A fitted model's guesses for possibly hypothetical materials

| Formula | Theory | Remark | Separation work [J m-2] |
|---|---|---|---|
| tetragonal TiAlN2(001) [rock salt (100)]/stannite-type Cu2CdSnTe4(103) stack | ML-r2SCAN+rVV10 | this method failed a lab check | 1.4 |
| R-3c Al2O3(0001) on P4/nmm BaHI(001) | ML-r2SCAN+rVV10 | this method failed a lab check | 0.4 |